Machine-learning estimates, not calculations

P63/mmc Mg(0001) on Fd-3m YPt2(111) by ML-predicted r²SCAN+rVV10 => ideal work of separation 3 J/m^2
Pm-3m NdB6 (111)/R-3m PdCoO2 (0001) interface by ML-predicted r²SCAN+rVV10 => ideal work of separation 4.43 J/m^2
P4/nmm LaOBr(001) on R-3m KPrTe2(10-14) by ML-predicted r²SCAN+rVV10 => ideal work of separation 0.26 J/m^2
Pm-3m NbIr3(100) on Pm-3m ErMg(110) by ML-predicted r²SCAN+rVV10 => ideal work of separation 4.55 J/m^2
Pm-3m MgAu (100)/P42/mnm RuO2 (100) interface by ML-predicted r²SCAN+rVV10 => ideal work of separation 2.83 J/m^2
Fm-3m KI(100) on P63/mmc MnTe(0001) by ML-predicted r²SCAN+rVV10 => ideal work of separation 0.17 J/m^2
Fm-3m Ag (110)/Fm-3m CaF2 (111) interface by ML-predicted r²SCAN+rVV10 (remark: this method failed a lab check: work of separation) => ideal work of separation 0.43 J/m^2
La(111) on NaF(110) (rock salt structure) by ML-predicted r²SCAN+rVV10 (remark: this method failed a lab check: a work of adhesion's change between two substrates) => ideal work of separation 0.79 J/m^2
F-43m ScNiBi (110)/Fm-3m Mg2Si (110) interface by ML-predicted r²SCAN+rVV10 => ideal work of separation 2.03 J/m^2
P63/mmc Lu(10-10) on Pnma CaTiO3(010) by ML-predicted r²SCAN+rVV10 (remark: this method failed a lab check: work of separation) => ideal work of separation 2.83 J/m^2
Fd-3m Ti2C (110)/F-43m SiC (110) interface by ML-predicted r²SCAN+rVV10 (remark: this method failed a lab check: work of separation) => ideal work of separation 5.03 J/m^2
P4/mbm V3B2(201) on Pnma LaInO3(100) by ML-predicted r²SCAN+rVV10 (remark: this method failed a lab check: work of separation) => ideal work of separation 3.18 J/m^2
Pnma PtGe (001)/C2/m Nb6C5 (11-1) interface by ML-predicted r²SCAN+rVV10 => ideal work of separation 3.07 J/m^2
P63/mmc Ta2AlC (0001)/C2/m Nb6C5 (11-1) interface by ML-predicted r²SCAN+rVV10 => ideal work of separation 4.24 J/m^2
C49-structured TiSi2 (111)–K (110) interface by ML-predicted r²SCAN+rVV10 (remark: this method has passed no lab check, and failed one on pairs that react) => ideal work of separation 1.03 J/m^2
Fm-3m Ag(110) on Pnma Cr3C2(100) by ML-predicted r²SCAN+rVV10 => ideal work of separation 2.56 J/m^2
P63/mmc Ti2GaN (10-10)/I-42m Cu2CdSnTe4 (101) interface by ML-predicted r²SCAN+rVV10 (remark: this method failed a lab check: work of separation) => ideal work of separation 1.49 J/m^2
R-3m AgScO2 (0001)/P63/mmc MgMoN2 (0001) interface by ML-predicted r²SCAN+rVV10 => ideal work of separation 3.01 J/m^2
C2/m TaAs2(20-1) on Pnma TiSi(001) by ML-predicted r²SCAN+rVV10 => ideal work of separation 2.01 J/m^2
Mo-ended MoB2 (0001)–Cr (110) interface by ML-predicted r²SCAN+rVV10 (remark: this method has passed no lab check, and failed one on pairs that react) => ideal work of separation 4.71 J/m^2
P63/mcm Zr5Ge3 (10-10)/P21/m ZrTe3 (10-1) interface by ML-predicted r²SCAN+rVV10 => ideal work of separation 2.54 J/m^2
Im-3m Fe (100)/Pnma BaCl2 (100) interface by ML-predicted r²SCAN+rVV10 (remark: this method failed a lab check: work of separation) => ideal work of separation 0.53 J/m^2
Pm-3m YPt3 (110)/Fdd2 Ba3P4 (010) interface by ML-predicted r²SCAN+rVV10 (remark: this method failed a lab check: work of separation) => ideal work of separation 2.78 J/m^2
I41/amd TiO2 (101)/Pn-3m Cu2O (110) interface by ML-predicted r²SCAN+rVV10 => ideal work of separation 1.12 J/m^2
Si-ended RuSi (111)–Ag (001) interface by ML-predicted r²SCAN+rVV10 (remark: this method has passed no lab check, and failed one on pairs that react) => ideal work of separation 2.33 J/m^2
Fm-3m TbTe (100)/Im-3m Ir3Ge7 (100) interface by ML-predicted r²SCAN+rVV10 => ideal work of separation 1.48 J/m^2
Mo2C (110)–Ba (110) interface by ML-predicted r²SCAN+rVV10 (remark: this method has passed no lab check, and failed one on pairs that react) => ideal work of separation 2.1 J/m^2
Pm-3m HfRu(100) on Pnma Ni2Si(100) by ML-predicted r²SCAN+rVV10 => ideal work of separation 5.1 J/m^2
I41/amd Sn (100)/Pm-3m Pd3Sn (111) interface by ML-predicted r²SCAN+rVV10 => ideal work of separation 2.02 J/m^2
I-42d CuGaS2 (101)/P-3m1 HfS2 (0001) interface by ML-predicted r²SCAN+rVV10 => ideal work of separation 0.26 J/m^2
Cmce LaOS (110)/P-3m1 CaO2H2 (0001) interface by ML-predicted r²SCAN+rVV10 => ideal work of separation 0.76 J/m^2
rutile-structured TiO2 (100)–Mg (0001) interface by ML-predicted r²SCAN+rVV10 (remark: this method failed a lab check: a work of adhesion's change between two substrates) => ideal work of separation 1.27 J/m^2